compound  symmetry  functional  reflectivity (633 nm) [%]
AlCoGaTi  Cmme  ML-r2SCAN  51.0
IrPdRhSn3Y3  P-3  ML-r2SCAN  49.0
CuInSr  Pnma  ML-r2SCAN  59.4
RuSiSm2  Amm2  ML-r2SCAN  57.3
La3P4Y  Cmmm  ML-r2SCAN  32.6
Al2AuLu  P4/mmm  ML-r2SCAN  58.6
Co3Ga4Ir3Zn2  P4_2nm  ML-r2SCAN  54.3
AlAuNiZr  P6_3mc  ML-r2SCAN  43.6